Ba(110)/KMgF3(110) was studied in ML-r²SCAN+rVV10 (remark: this method failed a lab check), where its W_sep equals 0.6 J/m². Within ML-r²SCAN, amorphous Co71Nb20Te9 (remark: a learned potential made the glass; the modulus is about 15% above a fully relaxed glass's) is found to have a Young's modulus (Y) of 131 GPa. SrScTaCdPb2O8 in #129 was studied in ML-r²SCAN, where its heat of formation equals -2.5 eV atom⁻¹. Sc2AlSi2Te5 in #63 was studied in ML-r²SCAN+rVV10, where its heat of formation equals -0.7 eV atom⁻¹. a rhombohedral BaTiO3(11-20)/orthorhombic ScAlO3(001) heterostructure was studied in ML-r²SCAN+rVV10 with HSE06 band edges, where its valence band offset ΔEv (positive if lower in ScAlO3) equals -0.4 eV. trihafnium tetranitride in #176 was studied in ML-r²SCAN, where its ε∞ equals 7.0. ScHf3N4 in #65 was studied in ML-r²SCAN, where its heat of formation equals -2.0 eV atom⁻¹. Within ML-r²SCAN+rVV10, MoS2 monolayer in contact with Cd(10-10) is found to have an energy per unit area to separate the interface into unrelaxed slabs of 0.4 J/m². BaGa2S2Se2 in #66 (300 K) was studied in ML-r²SCAN+rVV10, where its lattice thermal conductivity without isotope scattering equals 3.2 W m⁻¹ K⁻¹. Within ML-r²SCAN+rVV10, RhZrTe4 in #12 is found to have a predicted Eg of 0.0 eV. Within an ML model of the study of adsorption in HSE06 (starting from r²SCAN's structures), the (100) surface of Sc2GaGe2 in P4/mbm is found to have a HCOO adsorption energy (HSE06) of -2.9 eV. Sc in the Co matrix (T = 550 K) was studied in ML-r²SCAN, where its intergranular segregation free energy equals -0.8 eV. the hafnium germanate (1 0 0) surface in #119 was studied in ML-r²SCAN, where its ionisation energy equals 7.5 eV. Within ML-r²SCAN+rVV10 with HSE06 band edges, Au(001) on LaGaO3(120) (orthorhombic perovskite structure) is found to have an Ec − EF at the interface of 2.9 eV. an orthorhombic Ni2Ge(001)/tetragonal Bi2O2Se(103) stack, fit 2 was studied in ML-r²SCAN+rVV10 (remark: this method failed a lab check), where its W_sep equals 1.6 J/m². Within ML-r²SCAN, MgTiIr2 in #123 is found to have a predicted Eg of 0.0 eV. Within ML-r²SCAN, the amorphous SiO2/HfO2 interface modified by an oxide layer of 50 at.% La and 50 at.% Ta on a cation basis (remark: a learned potential made the glass; this method failed a lab check; the HfO2 is largely crystalline) is found to have a shift in threshold voltage of -0.36 V. the NiCu6O8 (1 1 2) surface in #1 was studied in an ML model of the study of adsorption in HSE06 (starting from r²SCAN's structures), where its OH adsorption energy (HSE06) equals 0.9 eV. Within ML-HSE06, a-La-Si-Y-O-N (cation ratio La:Si:Y = 42:41:17, N/(N+O) = 0.36) (remark: a learned potential made the glass) is found to have a predicted bandgap with tail states of 3.9 eV. a CuRu/a-HfSiO4 gate stack, interfacial oxygen 4.5 nm⁻² was studied in ML-r²SCAN (remark: a learned potential made the glass), where its work per unit area to separate the interface without relaxation equals 1.4 J/m². the WPt (12-32) surface in #166 was studied in ML-r²SCAN, where its work function Φ equals 4.9 eV. HgZn11B4S16Cl4 in #3 was studied in ML-r²SCAN+rVV10, where its modulus of elasticity in shear equals 23 GPa. The (0001) surface of Ag3As2 in P-3m1 was studied in ML-r²SCAN+rVV10, where its work function Φ equals 4.6 eV. Cl in Pd at 500 K was studied in ML-r²SCAN, where its intergranular segregation free energy equals -0.9 eV.